# ML estimates for real and hypothetical materials

We ran ML-r²SCAN on amorphous Ca24.1Si16.8Ti2.1O47.3N9.7 (remark: a learned potential made the glass) and found that its estimated energy gap including band tails is 3.13 eV.
We ran ML-r²SCAN on amorphous Y20.6Ta6.5Si6.1Al2.9O63.8 (remark: a learned potential made the glass) and found that its estimated energy gap including band tails is 4.17 eV.
When amorphous Si62Mg26Y12 oxide is calculated with ML-HSE06 (remark: a learned potential made the glass), the estimated energy gap including band tails is 5.65 eV.
When amorphous Al44Ta29Si21La6 oxide is calculated with ML-r²SCAN (remark: a learned potential made the glass), the estimated energy gap including band tails is 3.88 eV.
When amorphous Si25.2Sc6.6La3.1O65 is calculated with ML-r²SCAN (remark: a learned potential made the glass), the estimated energy gap including band tails is 4.40 eV.
When amorphous Si19.6Y10.2Ta6.5O49N14.6 is calculated with ML-r²SCAN (remark: a learned potential made the glass), the estimated energy gap including band tails is 3.09 eV.
When amorphous Ge20Ga16S64 is calculated with ML-HSE06 (remark: a learned potential made the glass), the estimated E_gap (excl. tail states) is 2.85 eV.
When amorphous Ge23S57Ga20 is calculated with ML-r²SCAN+D3 (remark: a learned potential made the glass), the estimated E_gap (excl. tail states) is 2.19 eV.
We ran ML-r²SCAN on amorphous Si72Al22Y6 oxynitride with 7% N (remark: a learned potential made the glass) and found that its estimated energy gap including band tails is 4.18 eV.
We ran ML-r²SCAN on amorphous La16.6Si15.9Ti3.6O63.9 (remark: a learned potential made the glass) and found that its estimated energy gap including band tails is 3.76 eV.
When amorphous germanium-silicon-tellurium-selenium (7 at.% Ge, 15 at.% Si, 49 at.% Te and 29 at.% Se) is calculated with ML-r²SCAN+D3 (remark: a learned potential made the glass), the estimated E_gap (excl. tail states) is 1.25 eV.
When amorphous Si30.6Mg4.2O65.3 is calculated with ML-r²SCAN (remark: a learned potential made the glass), the estimated energy gap including band tails is 4.74 eV.
We ran ML-r²SCAN on amorphous Ta19.9Si12.2O55.7N12.2 (remark: a learned potential made the glass) and found that its estimated energy gap including band tails is 2.78 eV.
We ran ML-HSE06 on amorphous Al20.6Si16.9O58.1N4.4 (remark: a learned potential made the glass) and found that its estimated energy gap including band tails is 4.91 eV.
We ran ML-r²SCAN on amorphous Mg23.2Si13Ta5.9O45.7N12.2 (remark: a learned potential made the glass) and found that its estimated energy gap including band tails is 3.27 eV.
When amorphous Si88Sc12 oxide is calculated with ML-HSE06 (remark: a learned potential made the glass), the estimated energy gap including band tails is 6.01 eV.
We ran ML-r²SCAN on amorphous Sr49Si41Mo10 oxynitride with 18% N (remark: a learned potential made the glass) and found that its estimated energy gap including band tails is 2.84 eV.
We ran ML-r²SCAN on amorphous Si21.5Sr9.9Y8.3O50N10.2 (remark: a learned potential made the glass) and found that its estimated energy gap including band tails is 3.65 eV.
When amorphous La18.6Si12.5Al4.6Sr2.3O62 is calculated with ML-HSE06 (remark: a learned potential made the glass), the estimated energy gap including band tails is 5.51 eV.
We ran ML-HSE06 on amorphous Ti17.9Si12.9W5O39.1N25 (remark: a learned potential made the glass) and found that its estimated energy gap including band tails is 2.80 eV.
We ran ML-r²SCAN on amorphous Ti47Si32Ta11Sc10 oxide (remark: a learned potential made the glass) and found that its estimated energy gap including band tails is 3.10 eV.
When amorphous arsenic-antimony (64 at.% As and 36 at.% Sb) is calculated with ML-r²SCAN+D3 (remark: a learned potential made the glass), the estimated E_gap (excl. tail states) is 1.16 eV.
We ran ML-r²SCAN+D3 on amorphous silicon-arsenic-antimony-selenium (12 at.% Si, 19 at.% As, 9 at.% Sb and 60 at.% Se) (remark: a learned potential made the glass) and found that its estimated E_gap (excl. tail states) is 1.84 eV.
When amorphous gallium-germanium-sulfur (8 at.% Ga, 6 at.% Ge and 86 at.% S) is calculated with ML-HSE06 (remark: a learned potential made the glass), the estimated E_gap (excl. tail states) is 2.72 eV.